Predictions of a model fitted to DFT for possibly hypothetical materials (not simulated directly).

crystal & symmetry & method & result \\
\hline
Rb6PdGe2S8 & C2/m & ML-DD-RSH-CAM with spin-orbit coupling & predicted band gap 4.30 eV \\
cubic PtSTe(110) slab & P2$_1$3, #198 & ML-r²SCAN & ionization potential 5.29 eV \\